Estimates from a network trained on simulations for real and hypothetical materials (not calculations).

Formula; Method; Unrelaxed W_sep [J/m^2]
1L-SnS/Nb2CS2 interface; ML-r²SCAN+rVV10; 0.41
1L-SnO/Ta (110) interface; ML-r²SCAN+rVV10; 1.74
monolayer MoS2 on Cu(110); ML-r²SCAN+rVV10; 1.13
monolayer α-In2Se3 (octahedral In down) on Cu(100); ML-r²SCAN+rVV10; 1.58
1L-phosphorene/TiSe2 interface; ML-r²SCAN+rVV10; 0.29
1L-HfS2/Ti (0001) interface; ML-r²SCAN+rVV10; 3.16
1L-ZrNCl/TiTe2 interface; ML-r²SCAN+rVV10; 0.22
1L-WS2/Rh (111) interface; ML-r²SCAN+rVV10; 1.45